Zr2AuPd2 (C2/m)
functional: ML-r2SCAN
mean interband ε2 from 800 to 2500 nm: 32.5

La8Cu2Sn4GeSb6Pd3 (P3m1)
functional: ML-r2SCAN
mean interband ε2 from 800 to 2500 nm: 18.4

Ca2MgPd4Sb3 (P-4m2)
functional: ML-r2SCAN
mean interband ε2 from 800 to 2500 nm: 26.3

Nb4FeC3 (P63/mmc)
functional: ML-r2SCAN
mean interband ε2 from 800 to 2500 nm: 45.0

Ca2GeN2 (P42/mbc)
functional: ML-r2SCAN
mean interband ε2 from 800 to 2500 nm: 4.0

In5Mg5Zn2Zr (P-31m)
functional: ML-r2SCAN
mean interband ε2 from 800 to 2500 nm: 62.3

AuCo2AlC (P4/mmm)
functional: ML-r2SCAN
mean interband ε2 from 800 to 2500 nm: 26.4

O22Pu15 (Cmc21)
functional: ML-r2SCAN
mean interband ε2 from 800 to 2500 nm: 3.8

Au3Ge2Mg6Si4 (P4/mbm)
functional: ML-r2SCAN
mean interband ε2 from 800 to 2500 nm: 27.9

LaPt5 (P6/mmm)
functional: ML-r2SCAN
mean interband ε2 from 800 to 2500 nm: 40.1

YNi2Al2 (P4/nmm)
functional: ML-r2SCAN
mean interband ε2 from 800 to 2500 nm: 36.9

HoOs2 (P63/mmc)
functional: ML-r2SCAN
mean interband ε2 from 800 to 2500 nm: 49.3

BiGa3Pd4Zr2 (P-4m2)
functional: ML-r2SCAN
mean interband ε2 from 800 to 2500 nm: 36.6

Sc5Ir3 (C2/m)
functional: ML-r2SCAN
mean interband ε2 from 800 to 2500 nm: 36.2

La2NiAs (Cmcm)
functional: ML-r2SCAN
mean interband ε2 from 800 to 2500 nm: 17.9

BiC2Li4Mg2Sb (P4/mmm)
functional: ML-r2SCAN
mean interband ε2 from 800 to 2500 nm: 8.0

CuAlOSe (P4/nmm)
functional: ML-r2SCAN
mean interband ε2 from 800 to 2500 nm: 7.2

AgCuZr6 (I4/mmm)
functional: ML-r2SCAN
mean interband ε2 from 800 to 2500 nm: 53.3

CuGaNi4Pd2 (P-1)
functional: ML-r2SCAN
mean interband ε2 from 800 to 2500 nm: 46.1

GaPtRhTi (F-43m)
functional: ML-r2SCAN
mean interband ε2 from 800 to 2500 nm: 30.4

Fe5La2N3 (P4/mbm)
functional: ML-r2SCAN
mean interband ε2 from 800 to 2500 nm: 27.8

Ho3Tm3Ga4Ni6Rh6 (Im-3m)
functional: ML-r2SCAN
mean interband ε2 from 800 to 2500 nm: 40.0

Ga9Sb2Y9 (Pbcn)
functional: ML-r2SCAN
mean interband ε2 from 800 to 2500 nm: 30.6

Cu3Mg5Ni2Pd5Rh5 (I4/mmm)
functional: ML-r2SCAN
mean interband ε2 from 800 to 2500 nm: 45.0

AlAu6Sc (C2/m)
functional: ML-r2SCAN
mean interband ε2 from 800 to 2500 nm: 45.7

Pd2Pr3Si7 (Fddd)
functional: ML-r2SCAN
mean interband ε2 from 800 to 2500 nm: 37.5

Fe15La2Ru2 (Pnnm)
functional: ML-r2SCAN
mean interband ε2 from 800 to 2500 nm: 46.8

CoSi2Sr (Cmce)
functional: ML-r2SCAN
mean interband ε2 from 800 to 2500 nm: 24.1

Bi2Ga4In5 (C2/m)
functional: ML-r2SCAN
mean interband ε2 from 800 to 2500 nm: 85.4

CaPd2Y2 (P4/mbm)
functional: ML-r2SCAN
mean interband ε2 from 800 to 2500 nm: 37.5

Mg3Pt2Ru2 (C2/m)
functional: ML-r2SCAN
mean interband ε2 from 800 to 2500 nm: 40.6

BCCa2Rh6 (Fm-3m)
functional: ML-r2SCAN
mean interband ε2 from 800 to 2500 nm: 22.7